MgZnPt4 (Cmmm)
functional: ML-r2SCAN
K0: 198 GPa